Estimates, from a fitted model

# ML-estimated refractive index; ML-estimated Hill shear modulus [GPa]
ZnTiF6, 1.56 30.7
Rb2IrBr6, 1.83 6.1
KAlSnO4, 1.64 30.4
orthorhombic K5Na2PrF10 (Pnma), 1.37 16.7
Li2CuCl4H4O2, 1.66 11.3
Rb5GeO4(ONa), 1.65 13.1
Be4KO7Sb, 1.72 76
Ca2Cu3Br10, 2.02 7.5
Ba2Al2Se5, 2.28 17.5
CuSn(BO3)2, 1.88 72
La2S5O13, 1.72 17.6
monoclinic Li4Co3As4H18O24 (P2_1/c), 1.62 23.0
Ba3Al2(OK)12, 1.70 17.8
BaCd2Ge2O7, 1.83 31.0
orthorhombic NaCaF3 (Pnma), 1.38 31.2
SnSbSe, 4.69 19.4